Surrogate-model predictions

1. C-type Y2O3, nitrogen dopant on an oxygen site next to a copper interstitial defect: ML-HSE binding energy ((N_O–Cu_i)^-2 from N_O^-1 + Cu_i^-1, energy cost of separating the pair) 0.19 eV
2. monoclinic HfO2 in P21/c, copper interstitial defect next to a sodium interstitial defect: estimated HSE (remark: shallow levels aren't counted) Ec − ε(0/−1) 0.03 eV
3. 3C-SiC, nitrogen dopant on a carbon site next to a sulfur dopant on a carbon site: surrogate HSE (remark: shallow levels aren't counted) Ec − ε(+2/+1) 0.37 eV
4. GaN, hafnium dopant on a gallium site next to a tungsten dopant on a gallium site: estimated HSE (remark: shallow levels aren't counted) ε(+2/+1) − Ev 2.42 eV
5. 2H-WS2 in P63/mmc, indium dopant on a tungsten site next to a nitrogen dopant on a sulfur site: estimated HSE binding energy ((In_W–N_S)^-3 from In_W^-2 + N_S^-1, energy cost of separating the pair) -0.89 eV
6. GaAs, migration of the S_As–V_As pair, q = 0: ML-r²SCAN migration barrier 2.47 eV
7. InGaZnO4 in P2/m, potassium dopant on a zinc site next to a fluorine interstitial defect, ordered alloy structure: estimated HSE (remark: shallow levels aren't counted) Ec − ε(+1/0) 2.53 eV
8. α-Al2O3 in R-3c, oxygen vacancy next to a cobalt interstitial defect: ML-estimated HSE binding energy ((V_O–Co_i)^-2 from V_O^-1 + Co_i^-1, energy cost of separating the pair) 2.46 eV
9. bixbyite In2O3 in Ia-3, Ca on In's site next to N on O's site: ML-HSE binding energy (neutral defects, energy cost of separating the pair) 1.44 eV
10. HfSiO4 in I41/amd, interstitial iron (Fe_i) diffusion, zircon-type, q = +2: ML-predicted r²SCAN migration barrier 0.59 eV
11. ZnSe in F-43m, C migration by the interstitial mechanism, zinc-blende, charge -2: ML-predicted r²SCAN migration barrier 1.12 eV
12. molybdenite (MoS2) in P63/mmc, tantalum dopant on a molybdenum site next to a tantalum dopant on a molybdenum site: ML-predicted HSE binding energy (Fermi energy at the conduction band edge, energy cost of separating the pair) -0.54 eV
13. GaP, interstitial antimony (Sb_i) diffusion, q = +3: estimated r²SCAN migration barrier 1.49 eV
14. rutile GeO2 in P42/mnm, Si on Ge's site next to interstitial Cl: ML-predicted HSE binding energy ((Si_Ge–Cl_i)^-1 from Si_Ge^0 + Cl_i^-1, energy cost of separating the pair) 0.3 eV
15. zinc-blende ZnS, fluorine dopant on a sulfur site next to a molybdenum dopant on a zinc site: ML-estimated HSE (remark: shallow levels aren't counted) ε(+1/0) − Ev 2.5 eV
16. BAs in F-43m, interstitial selenium (Se_i) diffusion, zinc-blende, q = -2: ML-predicted r²SCAN migration barrier 1.67 eV
17. NiSi2 in Fm-3m, migration of the Ba_Si–V_Si pair, fluorite-type: ML-r²SCAN migration barrier 2.21 eV
18. diamond-cubic Ge in Fd-3m, S on Ge's site next to Zn on Ge's site: estimated HSE binding energy (Fermi energy at the valence band edge, energy cost of separating the pair) 1.73 eV
19. hexagonal La2O3 in P-3m1, Zn on La's site next to interstitial Li: ML-HSE binding energy ((Zn_La–Li_i)^+1 from Zn_La^0 + Li_i^+1, energy cost of separating the pair) 0.65 eV
20. monoclinic ZrO2 in P21/c, fluorine interstitial defect next to interstitial oxygen: ML-HSE binding energy ((F_i–O_i)^-1 from F_i^-1 + O_i^0, energy cost of separating the pair) 0.32 eV
21. ordered In0.5Ga0.5As in P-4m2, interstitial gold (Au_i) diffusion, ordered zinc-blende, q = -1: ML-predicted HSE migration barrier 0.6 eV
22. SrTiO3 in I4/mcm, Al migration by the interstitial mechanism, tetragonal, charge +1: ML-predicted HSE migration barrier 1.26 eV
23. C in Fd-3m, As on C's site next to interstitial Li: ML-predicted HSE (remark: shallow levels aren't counted) Ec − ε(+2/+1) 2.74 eV
24. AlN, molybdenum dopant on an aluminum site next to a hydrogen interstitial defect: ML-predicted HSE binding energy (Fermi energy at the valence band edge, energy cost of separating the pair) -1.6 eV
25. ZnO in P63mc, Fe migration by the interstitial mechanism, wurtzite, charge +3: surrogate HSE migration barrier 0.88 eV
26. ordered Hf0.5Zr0.5O2 in Pc, calcium dopant on a zirconium site next to a potassium interstitial defect, ordered alloy structure: ML-estimated HSE binding energy (Fermi energy at mid-gap, energy cost of separating the pair) 0.59 eV
27. β-Ga2O3 in C2/m, Mo on Ga's site next to Sn on Ga's site: ML-predicted HSE binding energy (neutral defects, energy cost of separating the pair) -0.03 eV
28. ZnTe, arsenic dopant on a zinc site next to a chlorine dopant on a tellurium site: estimated HSE binding energy (Fermi energy at mid-gap, energy cost of separating the pair) 1.08 eV
29. diamond cubic Si in Fd-3m, S on Si's site next to interstitial Ni: surrogate HSE binding energy (neutral defects, energy cost of separating the pair) 0.43 eV
30. α-quartz SiO2 in P3221, beryllium dopant on a silicon site next to a germanium dopant on a silicon site: ML-HSE binding energy (neutral defects, energy cost of separating the pair) 0.27 eV
31. Sc2O3 in Ia-3, interstitial manganese (Mn_i) diffusion, bixbyite, q = 0: ML-estimated r²SCAN migration barrier 0.79 eV
32. rutile SnO2 in P42/mnm, boron dopant on a tin site next to a calcium dopant on a tin site: estimated HSE binding energy ((B_Sn–Ca_Sn)^-1 from B_Sn^0 + Ca_Sn^-1, energy cost of separating the pair) 1.53 eV